Estimates from a network trained on simulations for known or invented materials

Mo3O4 [I4/mmm] / ML-PBEsol / formation energy -1.50 eV/atom
Ca2La8Y3In4Pd2 [R3m] / ML-r2SCAN / plasma frequency 1.54 eV
Hf4Cd2O(100) surface [Fd-3m] / ML-r2SCAN+rVV10 / surface energy 1.72 J/m2
KO(111) (Cmce)/CsPbCl3(110) (Pm-3m) / ML-r2SCAN+rVV10 with HSE06 band edges / valence offset (film less substrate) 0.72 eV